Estimated by a model fitted to DFT

compound; symmetry; case; functional; pairing energy for Cd_Hf (q = -2) + Te_O (q = +2) ⇌ (Cd_Hf–Te_O) (q = 0) (energy cost of separating the pair) [eV]
monoclinic hafnium(IV) oxide; P21/c; Cd_Hf-Te_O complex; surrogate HSE06; 2.17